Every entry in this file is a machine-learned estimate of what the listed functional would return, not a calculated or measured result. Some random noise has been added.

We report the ML-predicted r2SCAN+rVV10 impurity-modified work of separation for the Au(111)/rutile-type IrO2(110) stack with Mg at 10.8 atoms per nm² between the layers (remark: this method has passed no lab check, and failed one on pairs that react) as 3.3 J/m².
Within the ML-predicted HSE06 approximation, the incremental binding energy (separate cluster and interstitial minus the combined complex, all neutral) for an interstitial Mn atom trapped by a vacant site bordered by one Sb in substitutional positions in Si takes the value 3.2 eV.
[ML-predicted HSE06] The binding energy (energy released when two neutral defects form a neutral pair) for one Pd atom in place of a host Ga atom paired with N on the Sb sublattice at nearest-neighbour distance in zinc-blende GaSb is 0.94 eV.
Evaluating the segregation energy per dopant atom for Sc at an interstitial site at the boundary between Si(110) and a film of GdSi (FeB type) (remark: an idealized interface) with ML-predicted r2SCAN gives about -1.8 eV.
ML-predicted HSE06 | a complex of a single Au interstitial and a single Fe interstitial at nearest-neighbour separation in bulk hexagonal BN | neutral-pair binding energy (positive when the pair is more stable than its separate neutral parts) | 2.83 eV
For a defect pair in silicon with a single Li interstitial next to substitutional vanadium, ML-predicted HSE06 gives the pair binding energy (neutral charge states, negative if unbound) as 0.7 eV.
Our ML-predicted r2SCAN estimate of the work of separation (relaxed, with the impurity staying on whichever surface gives the lower energy) for ZrC(001) (rock salt structure) covered first with Cl at an areal density of 6.0 nm^-2 and then with Al3Sc(111) (remark: not checked against measurements) is 0.5 J/m2.
The entry for an extra Ru atom between lattice sites at the boundary between Si(111) and a film of Sn (white tin) (remark: an idealized interface) records the ML-predicted r2SCAN bulk-to-interface segregation energy as about -1.2 eV.
Method: ML-predicted HSE06; property: binding energy (energy released when two neutral defects form a neutral pair); structure: an extra W atom on the monolayer paired with Zr occupying one Mo site at nearest-neighbour distance in monolayer MoS2; value: about 0.6 eV.
Within the ML-predicted r2SCAN approximation, the relaxed adhesion energy (work per area to split the interface, minimized over which surface keeps the impurity) for the Ru(0001)-on-rock salt-type LiF(001) interface carrying S at a coverage of 0.57 ML (remark: not checked against measurements) takes the value 0.3 J/m².
In the ML-predicted HSE06 description of a vacancy with one As and three Se on neighbouring lattice sites in Ge (Fd-3m) (remark: all defects neutral), the total vacancy-dopant binding energy is 8.0 eV.
Applied to the 1NN complex of a single W atom replacing Ga with Pd on the Ga sublattice in GaN (P63mc), ML-predicted HSE06 gives the pair binding energy (energy of the isolated neutral defects minus that of the neutral pair) as 1.8 eV.
